Estimates, from a fitted model

For each compound: ML-estimated highest phonon frequency [cm-1]; ML-estimated formation enthalpy [eV/at.]; ML-estimated volume per atom [Å³]; ML-estimated Debye temperature [kelvin]; ML-estimated rigidity modulus [GPa]
C<sub>2</sub>CuLi: 1973, 0.21, 14.85, 353, 23.5
ClPtS<sub>2</sub>: 430, -0.38, 21.4, 191, 16.0
Ba3Hg2IrO7: 668, -1.86, 17.13, 232, 31.8
Cr<sub>2.81</sub>Ti<sub>0.19</sub>O<sub>4</sub>: 690, -2.38, 9.99, 631, 91
CoEuNbO<sub>5</sub>: 796, -2.77, 12.28, 405, 60
BiO<sub>6</sub>PbSr<sub>2</sub>: 612, -2.00, 15.06, 337, 49.4
AgO<sub>12</sub>PrV<sub>4</sub>: 974, -2.45, 14.07, 344, 26.8
O<sub>16</sub>Re<sub>3</sub>Sr<sub>5</sub> (P6<sub>3</sub>cm, #185): 928, -2.50, 13.65, 327, 40.1
KTbH2Si2SO9: 1923, -2.51, 12.40, 424, 29.5
Ti(WO4)2 (P213): 1048, -2.47, 16.60, 338, 32.5
B<sub>3</sub>Ni<sub>8</sub>: 648, -0.25, 9.29, 466, 85
Cs3SiBi3S8: 540, -0.85, 30.6, 153, 10.8
Eu2PO4: 851, -3.23, 14.61, 356, 43.4
AgIn(SO4)2: 1268, -1.50, 12.99, 323, 24.5
BaGe<sub>2</sub>O<sub>6</sub>Pb: 868, -2.12, 15.80, 309, 34.3
CaFe<sub>2</sub>N<sub>2</sub>: 670, -0.64, 12.19, 420, 58